Estimated by a model fitted to DFT

* 4H-SiC, single Mn interstitial and an empty Si lattice site on neighbouring sites: ML-HSE06 (remark: shallow levels aren't counted) energy of the 0/-1 transition above the valence band top 1.9 eV
* Y3Al5O12, interstitial Hf [+4], garnet: ML-HSE06 migration energy 1.71 eV
* wurtzite BeO, one Na atom in place of a host Be atom and interstitial Cu side by side: ML-predicted HSE06 energy released by the reaction Na_Be(-1) + Cu_i(-1) → Na_Be–Cu_i(-2) 0.01 eV
* InGaZnO4 (space group P2/m), As on Ga's site next to Mg on Ga's site, an ordered alloy: estimated HSE06 binding energy of the +1 complex 0.86 eV
* monoclinic ZrO2 (space group P21/c), Ag_Zr-O_i complex: ML-predicted HSE06 (remark: shallow levels aren't counted) energy of the -2/-3 transition above the valence band top 2.09 eV
* diamond (C), H_i-Na_i pair: ML-HSE06 (remark: shallow levels aren't counted) +2/+1 level, VBM-referenced 0.4 eV
* hexagonal La2O3, C in place of one O atom next to a Cr interstitial: estimated HSE06 (remark: shallow levels aren't counted) ε(+1/0) above the valence band maximum 3.13 eV
* AlAs (space group F-43m), migration of interstitial Ta, zinc-blende, charge 0: surrogate r2SCAN long-range migration barrier 1.88 eV
* HfSiO4 (space group I41/amd), interstitially diffusing Mn [+3], zircon-type: ML-HSE06 kinetic barrier to long-range diffusion 0.68 eV
* cubic Y2O3 (space group Ia-3), Ge on the Y site next to interstitial Fe: ML-predicted HSE06 energy gain upon Ge_Y(+1) + Fe_i(+3) → Ge_Y–Fe_i(+4) -0.04 eV
* YOF (space group R-3m), La migration by the vacancy mechanism, rhombohedral, on Y's site, paired with a vacancy of Y, charge -3: surrogate r2SCAN energy barrier for diffusion (excluding formation) 3.16 eV
* diamond cubic elemental silicon (space group Fd-3m, #227), complex of vanadium in an interstitial position and a substitutional magnesium atom: estimated hybrid DFT (HSE06) (remark: shallow levels aren't counted) (−/0) thermodynamic transition level above the valence band edge 1.12 eV
* ZrSiO4 (space group I41/amd), La-on-Zr substitution next to Li occupying one Zr site: ML-estimated HSE06 binding energy for La_Zr(-1) + Li_Zr(-3) → La_Zr–Li_Zr(-4) -0.68 eV
* molybdenite (MoS2) (space group P63/mmc), extra Li atom between lattice sites in the first coordination shell of substitutional Se on the S site: ML-HSE06 binding energy (positive if they attract) (Se_S(0) + Li_i(+1) → Se_S–Li_i(+1)) -0.08 eV
* α-GaN, Cl_N-Hf_Ga pair: ML-estimated HSE06 binding energy (positive if they attract) (Cl_N(+2) + Hf_Ga(+1) → Cl_N–Hf_Ga(+3)) -1.14 eV
* monoclinic HfO2 (space group P21/c), single N atom replacing O with P occupying one Hf site as its nearest neighbour: estimated HSE06 (remark: shallow levels aren't counted) depth of the 0/-2 level below the CBM 1.21 eV
* α-Al2O3, Cl_O-O_i complex: estimated HSE06 (remark: shallow levels aren't counted) +1/-1 level below the conduction band minimum 4.43 eV
* bixbyite Sc2O3, Y replacing a Sc atom next to interstitial Sc: ML-predicted HSE06 energy lowering upon pairing, Y_Sc(0) + Sc_i(+2) → Y_Sc–Sc_i(+2) 0.24 eV
* α-quartz SiO2, F_O-Zn_Si complex: surrogate HSE06 energy gain upon F_O(+1) + Zn_Si(0) → F_O–Zn_Si(+1) 1.64 eV
* HfZrO4 (space group Pc), nearest-neighbor pair of interstitial K and Mg at a Zr site, an ordered alloy: ML-estimated HSE06 (remark: shallow levels aren't counted) transition level above valence band (+1/-1) 0.97 eV
* GaAs (space group F-43m), carbon migration by the interstitial mechanism, zinc-blende, charge -2: ML-HSE06 migration barrier 1.12 eV
* wurtzite ZnO, Cu on Zn's site next to La on Zn's site: ML-predicted HSE06 binding energy (positive if they attract) (Fermi level at the conduction band's bottom) 0.46 eV
* tetragonal SrTiO3, Sr_i defect with Li at a site normally held by Sr as its nearest neighbour: estimated HSE06 binding energy of the pair in charge state +1 0.74 eV
* In2O3 (space group Ia-3), Ti_i in the +2 charge state, bixbyite: ML-estimated r2SCAN kinetic barrier to long-range diffusion 1.51 eV